Task: estimate the ML-HSE06 hybrid DFT result for Ba16ZnPt7O24 [Amm2].
Answer: ΔEf -2.03 eV atom⁻¹

Task: estimate the ML-r2SCAN meta-GGA result for Rb2K2ZrPo4 [Pmmn].
Answer: ΔEf -1.05 eV atom⁻¹

Q: What does ML-r2SCAN meta-GGA give for Rb4SrU3O12 (rubidium strontium uranium oxide) [Im-3m]?
A: The ΔEf is -3.04 eV atom⁻¹.

Task: estimate the ML-r2SCAN meta-GGA result for Ta4Cu3Si2 (tantalum copper silicide) [P-62m].
Answer: ΔEf -0.32 eV atom⁻¹

Q: What does ML-DFT (PBEsol) give for La3Sr3Zn8 [P3]?
A: The ΔEf is -0.25 eV atom⁻¹.

Task: estimate the ML-r2SCAN meta-GGA result for YMoO4Br [C2/m].
Answer: ΔEf -2.65 eV atom⁻¹

Q: What does ML-r2SCAN meta-GGA give for intermetallic Y2PdAg [P4/mmm]?
A: The ΔEf is -0.60 eV atom⁻¹.

Q: What does ML-rev-vdW-DF2 give for Tl3ScS2 (thallium scandium sulfide) [R3m]?
A: The ΔEf is -0.89 eV atom⁻¹.

Q: What does ML-r2SCAN meta-GGA give for intermetallic LuNi3Cu2 [R3m]?
A: The ΔEf is -0.27 eV atom⁻¹.

Task: estimate the ML-r2SCAN meta-GGA result for Ba4Cu3Si5 [R3].
Answer: ΔEf -0.39 eV atom⁻¹

Q: What does ML-r2SCAN meta-GGA give for HfMn3B2 (hafnium manganese boride) [P6/mmm]?
A: The ΔEf is -0.35 eV atom⁻¹.

Q: What does ML-r2SCAN meta-GGA give for intermetallic Ti3RuIr [I4mm]?
A: The ΔEf is -0.77 eV atom⁻¹.